A fitted model's guesses.

We ran ML-r2SCAN+rVV10 on amorphous Se$_{70}$In$_{17}$Ge$_{13}$ (remark: a learned potential made the glass) and found that its Young's modulus is 20.9 GPa. We ran ML-r2SCAN+rVV10 on amorphous Al$_2$O$_3$-GeO$_2$ (36.1 mol% GeO$_2$, balance Al$_2$O$_3$) (remark: a learned potential made the glass) and found that its Young's modulus is 144 GPa. We ran ML-r2SCAN+rVV10 on amorphous Sc49Fe38Si13 oxynitride with 23% N (remark: a learned potential made the glass) and found that its Young's modulus is 124 GPa. We ran ML-r²SCAN on amorphous Co$_{83}$Al$_{10}$Zr$_7$ (remark: a learned potential made the glass; the modulus is about 15% above a fully relaxed glass's) and found that its Young's modulus is 148 GPa. We ran ML-r2SCAN+rVV10 on amorphous Ge30Te35Si23Se12 (remark: a learned potential made the glass) and found that its Young's modulus is 31.2 GPa. We ran ML-r2SCAN+rVV10 on amorphous Zr41Lu36Hf23 oxynitride with 50% N (remark: a learned potential made the glass) and found that its Young's modulus is 139 GPa. We ran ML-r2SCAN+rVV10 on amorphous Te$_{59}$As$_{33}$Sb$_8$ (remark: a learned potential made the glass) and found that its Young's modulus is 19.8 GPa. When amorphous Ta$_{87}$Ti$_8$Nb$_5$ is calculated with ML-r²SCAN (remark: a learned potential made the glass; the modulus is about 15% above a fully relaxed glass's), the Young's modulus is 127 GPa. We ran ML-r²SCAN on amorphous Fe$_{63}$N$_{31}$W$_6$ (remark: a learned potential made the glass; the modulus is about 15% above a fully relaxed glass's) and found that its Young's modulus is 152 GPa. When amorphous C59H41 at 1.779 g/cm³ is calculated with ML-r2SCAN+rVV10 (remark: a learned potential made the glass), the Young's modulus is 110 GPa. We ran ML-r2SCAN+rVV10 on amorphous TiO$_2$-MgO (37 mol% MgO, balance TiO$_2$) (remark: a learned potential made the glass) and found that its Young's modulus is 124 GPa. When amorphous Ta$_2$O$_5$-GeO$_2$-P$_2$O$_5$ (43.8 mol% GeO$_2$ and 8.6 mol% P$_2$O$_5$, balance Ta$_2$O$_5$) is calculated with ML-r2SCAN+rVV10 (remark: a learned potential made the glass), the Young's modulus is 77 GPa.